Predictions of a model fitted to DFT (not first-principles results)

Mg4N3 [R-3m] | ML-optB86b-vdW | ΔEf -0.65 eV/atom
Cd on InAlAs2(110) | ML-DFT-r2SCAN | interfacial energy 0.50 J m-2
Hf3Ti17N17 [P4/mmm], neutral nitrogen vacancy defect (Vac_N), N-rich growth conditions | ML-DFT-r2SCAN | E_form 1.85 eV
Tl2ZnIn16Sn3 [I4/mmm] | ML-DFT-r2SCAN | ΔEf 0.06 eV/atom
P-6m2 InSe(0001) on Fm-3m LiF(100) | ML-r2SCAN+rVV10 (remark: this method failed a lab check) | ideal work of separation (W_sep) 0.21 J m-2
ScNiPtGa [P-3m1] | ML-DFT-r2SCAN (remark: without LO-TO splitting) | highest optical phonon frequency at Γ 262 cm-1
BaLaMn2O6 [P4/mmm] | ML-DFT-HSE06 | estimated bandgap energy 0.00 eV
NaLiYLuTi4O12 [R3], at a temperature of 300 K | ML-DFT-r2SCAN | lattice contribution to thermal conductivity in the isotopically pure limit 2.75 W/m·K
Zr3Sc3Te2Pt [Fm-3m] | ML-DFT-r2SCAN | shear elastic modulus 48.9 GPa
MgMoO4 [I41/a] | ML-DFT-HSE06 (remark: without LO-TO splitting) | highest optical phonon frequency at Γ 943 cm-1
VGe2 on top of Si(110) | ML-r2SCAN with HSE06 band edges (remark: this method failed a lab check) | Ec − EF at the interface 0.51 eV
NaSbO3·H2O [C2/m] | ML-DFT-r2SCAN | average electron effective mass 0.45 mₑ
Li2ZrTe2S [Cmc21] | ML-G0W0 with spin-orbit coupling | estimated bandgap energy 1.83 eV
amorphous Si59Zr29B12 oxide | ML-r2SCAN with HSE06's shift (remark: a learned potential made the glass; this method failed a lab check) | estimated Tauc gap 5.86 eV
Mn2CSb [P63/mmc], (0001) surface plane | an ML model of the study of adsorption in HSE06+D4 (starting from r2SCAN's structures) | adsorption energy of oxygen from HSE06 with the D4 dispersion correction -0.27 eV
P4/mmm Ba2Nb5O9(001) on Ima2 Sr2In2O5(100) | ML-r2SCAN+rVV10 (remark: this method failed a lab check) | ideal work of separation (W_sep) 2.06 J m-2
Fm-3m Ar(100)/R3m Sb2TeSe2(0001) interface | ML-r2SCAN+rVV10 with HSE06 band edges | valence band lineup (Ar measured from Sb2TeSe2) -5.95 eV
Sc2Ta3Be4C5 [R-3m] | ML-DFT-r2SCAN | ΔEf -0.63 eV/atom
Rb2Ti(IO3)6 [P1], at 300 K | ML-DFT-r2SCAN | lattice contribution to thermal conductivity in the isotopically pure limit 0.92 W/m·K
PbN2S2 [P212121] | ML-DFT-r2SCAN | bulk modulus B 16.0 GPa
ErGa3(BO3)4 [R32] | ML-DFT-r2SCAN (remark: without LO-TO splitting) | highest optical phonon frequency at Γ 1331 cm-1
RbSrTl3I6 [P2/c] | ML-r2SCAN+rVV10 | estimated bandgap energy 3.39 eV
interface of Si0.1875Ge0.8125 with Si0.75Ge0.25, (001) orientation, at the in-plane lattice constant of Si0.71875Ge0.1875Sn0.09375 | ML-HSE06 + SOC (remark: this method failed a lab check) | valence band lineup (Si0.1875Ge0.8125 measured from Si0.75Ge0.25) 0.40 eV
interface of Al0.875Ga0.125As0.625P0.375 with MgSe0.9375Te0.0625, (001) orientation, at the in-plane lattice constant of Ge | ML-HSE06 + SOC (remark: this method failed a lab check) | conduction band lineup (MgSe0.9375Te0.0625 measured from Al0.875Ga0.125As0.625P0.375) 0.27 eV
amorphous Ta0.8La0.2O2.3 on monolayer MoTe2 | ML-r2SCAN with hybrid band edges (remark: a learned potential made the glass; this method failed a lab check) | electron barrier height 0.95 eV
Mg2GeSiN4 [Pmn21], gold interstitial (Au_i) | an ML model of the study of a defect (r2SCAN, against HSE06's band edges) (remark: further charges may be stable) | ΔHf of the defect at EF = E_VBM + Eg/2 in its most favorable growth limit 6.00 eV
Ta2B on top of Cd2SeTe(001) | ML-r2SCAN with HSE06 band edges (remark: this method failed a lab check) | Ec − EF at the interface 0.00 eV
CsLaS2 [R-3m], native cesium interstitial (Cs_i), growth conditions most conducive to defect formation | ML-r2SCAN+rVV10 with HSE06 band edges (remark: further charges may be stable) | ΔHf (EF = E_VBM + Eg/2) 1.15 eV
glassy La32.1Si6.6O61.3 | ML-r2SCAN+rVV10 (remark: a learned potential made the glass) | Young's modulus E 78 GPa
Al7RhMo12O48 [P1] | ML-DFT-r2SCAN | shear elastic modulus 36.9 GPa
Ra4P2S [I-42d] | ML-r2SCAN+rVV10 | mh* 1.31 mₑ
AcBr3 [P63/m] | ML-DFT-HSE06 | optical dielectric constant 3.72